Output of a DFT surrogate for known or invented materials (not first-principles results):

Compound  Space group  Case  Functional  Predicted surface band gap [eV]
Sr6B2In4O15  No. 5  (2 0 1) surface  ML-DFT-r2SCAN  1.46
CsSCN  No. 62  (0 0 1) surface  ML-r²SCAN+rVV10  4.68
CuHf6O13  No. 2  (0 0 1) surface  ML-DFT-r2SCAN  1.14
anhydrous carnotite (KUVO6)  -  (0 0 1) surface  ML-DFT-r2SCAN  2.30
tetragonal Sr2CaWO6  -  (1 0 0) surface  ML-DFT-r2SCAN  2.85
MnFe(TiO3)2  No. 2  (1 -1 1) surface  ML-r²SCAN+U  1.69
BaY2MnO5  No. 62  (1 0 0) surface  ML-r²SCAN+U  1.88
InAlVF6  No. 149  (0001) surface  ML-r²SCAN+U  2.37
Na2GeWO6  No. 163  (0001) surface  ML-DFT-r2SCAN  3.38
Ac2GeO5  No. 14  (1 0 -1) surface  ML-DFT-r2SCAN  4.20
YIrO3  No. 62  (0 0 1) surface  ML-DFT-r2SCAN  0.31
CaPdS2  No. 63  (1 1 0) surface  ML-r²SCAN+rVV10  0.29